compound & theory & remark & effective work function [eV] \\
\hline
Pt$_3$In on top of ZrO$_2$ & ML-r2SCAN & a learned potential made the glass; this method failed a lab check & 4.7 \\
CoIr on top of HfO$_2$ & ML-r2SCAN & a learned potential made the glass; this method failed a lab check & 4.6 \\
crystalline NbTa on top of Al$_2$O$_3$, with 2 O/nm² at the interface & ML-r2SCAN & a learned potential made the glass; this method failed a lab check & 4.0 \\
Zn$_3$Mo on top of Al$_2$O$_3$ & ML-r2SCAN & a learned potential made the glass; this method failed a lab check & 3.9 \\
HfSi on top of SiO$_2$ & ML-r2SCAN & a learned potential made the glass; this method failed a lab check & 3.9 \\
HfNi on top of Al$_2$O$_3$, with 2 O/nm² at the interface & ML-r2SCAN & a learned potential made the glass; this method failed a lab check & 3.8 \\
SrNb on top of HfO$_2$ & ML-r2SCAN & a learned potential made the glass; this method failed a lab check & 3.2 \\
RuZr on top of SiO$_2$ & ML-r2SCAN & a learned potential made the glass; this method failed a lab check & 3.7 \\
ZnV on amorphous SiO2 & ML-r2SCAN & a learned potential made the glass; this method failed a lab check & 4.0 \\
Ba$_3$Pt on top of ZrO$_2$, with 2 O/nm² at the interface & ML-r2SCAN & a learned potential made the glass; this method failed a lab check & 3.5 \\
crystalline Ni$_3$TiC$_4$ on top of HfO$_2$ & ML-r2SCAN & a learned potential made the glass; this method failed a lab check & 4.3 \\
Ta3Re on amorphous HfSiO4 & ML-r2SCAN & a learned potential made the glass; this method failed a lab check & 4.1 \\
IrSi$_3$ on top of SiO$_2$ & ML-r2SCAN & a learned potential made the glass; this method failed a lab check & 4.3 \\
Mo$_3$W on top of Al$_2$O$_3$ & ML-r2SCAN & a learned potential made the glass; this method failed a lab check & 4.0 \\
crystalline HfTaC$_2$ on top of HfSiO$_4$ & ML-r2SCAN & a learned potential made the glass; this method failed a lab check & 4.2 \\
crystalline WAl on top of SiO$_2$ & ML-r2SCAN & a learned potential made the glass; this method failed a lab check & 4.0 \\